compound & space group & theory & electronic permittivity \\
\hline
Mg₂GeO₄ & #62 & ML-r2SCAN0 & 2.79 \\
DyYGaAlO₆ & #2 & ML-HSE06 & 3.81 \\
CaAl₂Cl₈ & #12 & ML-HSE06 & 2.46 \\
CuAlS2 & P-4m2 & ML-HSE06 & 5.41 \\